# ML estimates for known or invented materials (not calculations)

## SbBi/amorphous Al₂O₃
ML-r²SCAN results
remark: a learned potential made the glass
work of adhesion Wad for rigid separation: 0.2 J/m2

## crystalline TaPdN₂/amorphous ZrO₂, with 4.5 O/nm² at the interface
ML-r²SCAN results
remark: a learned potential made the glass
work of adhesion Wad for rigid separation: 4.0 J/m2